Estimates from a network trained on simulations for possibly hypothetical materials (not first-principles results):

AgAlSeTe in #24 (300 K) was studied in ML-r²SCAN, where its median speed (heat carriers) equals 1.4 km/s.

O6RhSr3Tm in #167 (300 K) was studied in ML-r²SCAN, where its median speed (heat carriers) equals 2.9 km/s.